Estimates, from a fitted model

For each compound: ML-estimated a lattice parameter [Å]; ML-estimated heat of formation [eV atom⁻¹]; ML-estimated thermal conductivity [W/(m K)]
Cd3In13Au4 (Pm-3n) 7.0 -0.17 38.5
Sb2S (I4/mcm) 5.03 -0.18 1.33
ZrFeBiPbO6 (P4mm) 3.95 -2.1 1.80
Hf(AgPt)2 (P-3m1) 4.86 -0.61 28.0
Co5Ti4Ni (P4/mmm) 3.13 -0.38 27.5
Eu0.99Ba0.01O (Fm-3m) 5.33 -3.2 2.62
BaCuSb (P63/mmc) 4.61 -0.76 2.55
ErFe4Si6Ge9 (P42/nmc) 6.6 -0.22 8.2
PrFe1.96Co0.04Ge2 (I4/mmm) 4.01 -0.51 6.8
Pt2.51Rh3.49 (Fm-3m) 4.71 -0.02 95
Dy2Pb2O7 (Fd-3m) 10.6 -2.3 1.63
SiSm2Be2O7 (P-421m) 7.8 -3.5 3.45
SmIrGa (I41md) 6.9 -0.80 9.8
Ba0.21K0.79SbO3 (Pm-3m) 6.13 -2.0 3.83
SiB2W2 (P4/mbm) 5.06 -0.36 24.6
Ta0.81Ni0.75Co0.25Sb (F-43m) 7.4 -0.32 2.78